# Surrogate-model predictions for possibly hypothetical materials

compound & space group & system & functional & surface energy [J/m2] \\
\hline
monoclinic Ba₅Ca₃Si₄ & Pm & (001) surface & ML-r2SCAN & 0.51 \\